Throughout this document, values are a machine-learned model's estimates of what the named functional would produce, not calculations or measurements. Some random noise has been added.

Evaluating the bulk-to-interface segregation energy for one arsenic atom in place of a host Si atom sitting between the scandium monosilicide film and the SiGe(100) surface (remark: an idealized interface) with estimated DFT-r2SCAN gives -1.81 eV.
If estimated DFT-HSE06 is used for the Hf–Zr complex (Hf_i–Zr_i) in Si (elemental silicon), the resulting pair binding energy (neutral pair from neutral constituents, > 0 is attractive) is 1.6 eV.
With exchange and correlation described by estimated DFT-r2SCAN, the interfacial work of separation (both surfaces relaxed, impurity retained by the one that binds it more strongly) for the bismuth(0001)/titanium disilicide (010) (C49 structure) interface with 2.7e14 atoms/cm² of boron (remark: not checked against measurements) is about 0.6 J/m^2.
Estimated DFT-r2SCAN predicts the bulk-to-interface segregation energy for a substitutional arsenic atom at the interface of trivanadium silicide (A15) on germanium(100) (remark: an idealized interface) to be about -1.7 eV.
The predicted impurity-modified work of separation for an interface holding 13.1 atoms of carbon per square nanometre between nickel(001) and lithium gallate (010) (β-NaFeO2 structure) (remark: not checked against measurements), using estimated DFT-r2SCAN, is 1.08 J/m^2.
For ruthenium(0001) in contact with tin dioxide (110) (rutile structure) across an interface containing aluminum at a coverage of 0.20 ML (remark: this method failed a lab check: a work of adhesion's change between two substrates), we find the estimated r²SCAN+rVV10 relaxed work of separation (impurity left on the energetically preferred surface) to be 2.5 J/m^2.
In this work, the pairing energy for neutral pair from neutral constituents (positive = bound) for a nearest-neighbor Ni_i–Pd_i pair in cubic cadmium telluride at the estimated DFT-HSE06 level is 1.0 eV.
Property: complex binding energy (energy cost of separating the pair) for neutral pair from neutral constituents; system: a Hf substitutional on In next to a C substitutional on Ga (Hf_In–C_Ga) in CuAu-I ordered InGaAs₂ (P4̄m2, compositionally ordered alloy); estimated DFT-HSE06 value: 0.4 eV.
Turning to a pair made of iron at an interstitial site and a substitutional lithium dopant in diamond-cubic germanium, the estimated DFT-HSE06 pair binding energy for neutral defects (> 0 is attractive) amounts to about 2.0 eV.
The interface segregation energy obtained with estimated DFT-r2SCAN for the chromium interstitial placed at the tungsten digermanide (MoSi2 type)-on-silicon(111) interface (remark: an idealized interface) is -1.62 eV.
